{"compound": "CsPrO2", "space_group": "P21/c", "system": "O vacancy", "method": "ML-HSE06 hybrid DFT", "remark": "further charges may be stable; 4f levels left out", "transition level above valence band (+1/0) [eV]": 3.63}